orthorhombic Mg2O3Zn in Immm | ML-r2SCAN+rVV10 | estimated lowest direct bandgap 4.21 eV